Estimated by a model fitted to DFT

At the ML-estimated r²SCAN+rVV10 level, ScRh$_{3}$(111) [Pm$\bar{3}$m]/Bi$_{2}$Se$_{3}$(0001) [R$\bar{3}$m] (remark: this method failed a lab check: work of separation) shows an interface separation energy of 1.6 J m⁻².
According to ML-estimated r²SCAN+rVV10, I4/m Nb4N5(100) on Pm-3m TmAu(100) has an interface separation energy of 3.27 J m⁻².
At the ML-estimated r²SCAN+rVV10 level, RbSmSe$_{2}$(10$\bar{1}$4) [R$\bar{3}$m]/Ca$_{4}$P$_{2}$O(001) [I4/mmm] shows an interface separation energy of 1.03 J m⁻².
At the ML-estimated r²SCAN+rVV10 level, CaCl$_{2}$(110) [Pnnm]/MgSe$_{2}$(110) [Pa$\bar{3}$] shows an interface separation energy of 0.66 J m⁻².
At the ML-estimated r²SCAN+rVV10 level, MgCl$_{2}$(0001) [P$\bar{3}$m1]/CaAgAs(10$\bar{1}$0) [P$\bar{6}$2m] shows an interface separation energy of 0.32 J m⁻².
At the ML-estimated r²SCAN+rVV10 level, W(110) [Im$\bar{3}$m]/KErTe$_{2}$(10$\bar{1}$4) [R$\bar{3}$m] (remark: this method failed a lab check: work of separation) shows an interface separation energy of 1.51 J m⁻².
At the ML-estimated r²SCAN+rVV10 level, ZrSi$_{2}$(021) [Cmcm]/Ni$_{2}$Si(101) [Pnma] shows an interface separation energy of 3.43 J m⁻².
According to ML-estimated r²SCAN+rVV10, LiPb(10$\bar{1}$1) [R$\bar{3}$m]/HfSiS(001) [P4/nmm] has an interface separation energy of 0.93 J m⁻².
According to ML-estimated r²SCAN+rVV10, MgCu$_{2}$(111) [Fd$\bar{3}$m]/CdGeAs$_{2}$(110) [I$\bar{4}$2d] (remark: this method failed a lab check: work of separation) has an interface separation energy of 1.73 J m⁻².
According to ML-estimated r²SCAN+rVV10, Fd-3m Bi2Ir2O7(110) on Fd-3m Bi2Ru2O7(110) has an interface separation energy of 3.08 J m⁻².
According to ML-estimated r²SCAN+rVV10, Sc$_{2}$O$_{2}$S(0001) [P6$_{3}$/mmc]/YNiSb(110) [F$\bar{4}$3m] has an interface separation energy of 1.1 J m⁻².
According to ML-estimated r²SCAN+rVV10, Ac(100) [Fm$\bar{3}$m]/AgI(100) [F$\bar{4}$3m] (remark: this method failed a lab check: work of separation) has an interface separation energy of 1.57 J m⁻².
At the ML-estimated r²SCAN+rVV10 level, ZrO$_{2}$(001) (tetragonal zirconia type) covered by Hf(0001) (remark: this method failed a lab check: a work of adhesion's change between two substrates) shows a work of interfacial separation per unit area of 2.6 J m⁻².
At the ML-estimated r²SCAN+rVV10 level, IrO$_{2}$(100) [P4$_{2}$/mnm]/WC(10$\bar{1}$0) [P$\bar{6}$m2] shows an interface separation energy of 2.73 J m⁻².
At the ML-estimated r²SCAN+rVV10 level, CoAl(100) [Pm$\bar{3}$m]/Co$_{2}$AlSi$_{2}$(01$\bar{1}$1) [P$\bar{3}$m1] shows an interface separation energy of 5.91 J m⁻².
According to ML-estimated r²SCAN+rVV10, LaGaO$_{3}$(001) [Pnma]/KPrO$_{2}$(10$\bar{1}$4) [R$\bar{3}$m] has an interface separation energy of 0.9 J m⁻².
At the ML-estimated r²SCAN+rVV10 level, Pm-3m TiTc(100) on F-43m InAs(100) (remark: this method failed a lab check: work of separation) shows an interface separation energy of 3.62 J m⁻².
At the ML-estimated r²SCAN+rVV10 level, Ta(110) on SnO2(100) (rutile structure) (remark: this method failed a lab check: a work of adhesion's change between two substrates) shows a work of interfacial separation per unit area of 4.62 J m⁻².
At the ML-estimated r²SCAN+rVV10 level, W(110) [Pm$\bar{3}$n]/AlF$_{3}$(01$\bar{1}$2) [R$\bar{3}$c] (remark: this method failed a lab check: work of separation) shows an interface separation energy of 0.75 J m⁻².
At the ML-estimated r²SCAN+rVV10 level, P63/mmc Sr(10-11) on I4/mmm TaNi2(110) shows an interface separation energy of 2.13 J m⁻².
According to ML-estimated r²SCAN+rVV10, TiB(101) [Pnma]/TiGe$_{2}$(111) [Fddd] has an interface separation energy of 3.7 J m⁻².
According to ML-estimated r²SCAN+rVV10, TaN(11$\bar{2}$0) [P$\bar{6}$2m]/Ti$_{3}$InN(100) [Pm$\bar{3}$m] has an interface separation energy of 4.62 J m⁻².
According to ML-estimated r²SCAN+rVV10, Pnma ScAlO3(100) on Fd-3m ZnAl2O4(110) has an interface separation energy of 1.84 J m⁻².
According to ML-estimated r²SCAN+rVV10, I4/mcm Ta2Si(101) on R3m NiS(11-20) has an interface separation energy of 3.11 J m⁻².
According to ML-estimated r²SCAN+rVV10, SiO$_{2}$(10$\bar{1}$0) [P3$_{2}$21]/PbO(100) [Pbcm] has an interface separation energy of 1.38 J m⁻².
According to ML-estimated r²SCAN+rVV10, Tl(0001) [P6$_{3}$/mmc]/LaCuOSe(101) [P4/nmm] (remark: this method failed a lab check: work of separation) has an interface separation energy of 0.68 J m⁻².
At the ML-estimated r²SCAN+rVV10 level, NiAs(10$\bar{1}$0) [P6$_{3}$/mmc]/InSe(0001) [P6$_{3}$/mmc] (remark: this method failed a lab check: work of separation) shows an interface separation energy of 0.27 J m⁻².
According to ML-estimated r²SCAN+rVV10, LaMg$_{3}$(111) [Fm$\bar{3}$m]/W(111) [Im$\bar{3}$m] has an interface separation energy of 3.31 J m⁻².
At the ML-estimated r²SCAN+rVV10 level, BaAl$_{2}$O$_{4}$(0001) [P6$_{3}$22]/YFeO$_{3}$(110) [Pnma] shows an interface separation energy of 2.28 J m⁻².
According to ML-estimated r²SCAN+rVV10, TiTc(110) [Pm$\bar{3}$m]/BaS(100) [Fm$\bar{3}$m] (remark: this method failed a lab check: work of separation) has an interface separation energy of 1.31 J m⁻².
At the ML-estimated r²SCAN+rVV10 level, TiSe$_{2}$(0001) [P$\bar{3}$m1]/HfS$_{2}$(0001) [P$\bar{3}$m1] (remark: this method failed a lab check: work of separation) shows an interface separation energy of 0.33 J m⁻².
According to ML-estimated r²SCAN+rVV10, Sb$_{2}$Te(0001) [P$\bar{3}$m1]/ZrW$_{2}$(110) [Fd$\bar{3}$m] has an interface separation energy of 2.89 J m⁻².